Estimated by a model fitted to DFT

crystal  space group  case  functional  remark  result
cubic CeO2  -  V_O-C_i pair  estimated HSE06  shallow levels aren't counted  distance of the +6/+4 level below the conduction band 1.97 eV
zinc-blende GaAs  F-43m  N on As's site next to Ti on Ga's site  ML-predicted HSE06  shallow levels aren't counted  transition level below conduction band (0/-1) 0.03 eV
hexagonal La2O3  -  Ba on La's site next to Mo on La's site  ML-HSE06  shallow levels aren't counted  depth of the +1/0 level below the CBM 2.71 eV
monoclinic HfO2  -  single W atom replacing Hf adjacent to one Hf atom in place of a host O atom  estimated HSE06  shallow levels aren't counted  +8/+6 transition level relative to the CBM (downward) 4.02 eV
diamond-cubic Ge  -  As on Ge's site next to interstitial Co  ML-estimated HSE06  shallow levels aren't counted  charge transition level (+2/+1) below the conduction band minimum 0.16 eV
β-Ga2O3  -  nearest-neighbour configuration of substitutional Al on the Ga site and As at a site normally held by O  ML-predicted HSE06  shallow levels aren't counted  energy of the 0/-1 transition below the conduction band bottom 1.51 eV
zinc-blende AlAs  F-43m  F on the As site next to a vacant As site  estimated HSE06  shallow levels aren't counted  transition level below conduction band (0/-1) 0.71 eV
Hf0.5Zr0.5O2 in hafnia's polar orthorhombic form, with Hf and Zr in alternate (001) planes  -  Be at an interstitial site as a nearest neighbour of substitutional Al on the Zr site  ML-estimated HSE06  shallow levels aren't counted  -1/-3 thermodynamic level below the CBM 0.06 eV
4H-SiC  -  complex of Cl on the Si site and P on the C site  ML-predicted HSE06  shallow levels aren't counted  +1/0 level below the conduction band minimum 1.19 eV
alpha-Al2O3  R-3c  Ta on the Al sublattice as a nearest neighbour of one Fe atom in place of a host Al atom  estimated HSE06  shallow levels aren't counted  -1/-2 thermodynamic level below the CBM 0.83 eV
α-quartz SiO2  P3221  F on O's site next to Te on O's site  estimated HSE06  shallow levels aren't counted  E_C − ε(+2/+1) 6.97 eV
quartz-type GeO2  -  Be-on-Ge substitution next to the Sr_Ge substitutional defect  ML-HSE06  shallow levels aren't counted  transition level below conduction band (-1/-2) 2.24 eV
cubic Sc2O3  Ia-3  Se at a site normally held by O adjacent to substitutional Y on the Sc site  estimated HSE06  shallow levels aren't counted  transition level below conduction band (0/-2) 0.15 eV
wurtzite AlN  P63mc  interstitial N atom and the Re-on-Al substitution side by side  ML-predicted HSE06  shallow levels aren't counted  transition level below conduction band (0/-1) 1.74 eV
rhombohedral LaAlO3  -  nearest-neighbor pair of Ni substituting for La and Mo at an Al site  ML-HSE06  shallow levels aren't counted  energy of the -1/-2 transition below the conduction band bottom 1.12 eV
zinc-blende CdTe  F-43m  F on Te's site next to Zn on Cd's site  ML-HSE06  shallow levels aren't counted  +1/-1 transition level relative to the CBM (downward) 0.04 eV